Predictions of a model fitted to DFT for real and hypothetical materials (not calculations)

We ran ML-DFT-r2SCAN on Sc2NiZrS in P4/mmm and found that its vm is 3.74 km/s. We ran ML-DFT-r2SCAN on La3Pu4Al7Zn34 in No. 166 and found that its vm is 3.03 km/s. We ran ML-DFT-r2SCAN on SrNi2Al9 in No. 191 and found that its vm is 4.27 km/s. When ScTiCo2Te2 in No. 31 is calculated with ML-DFT-r2SCAN, the vm is 3.16 km/s.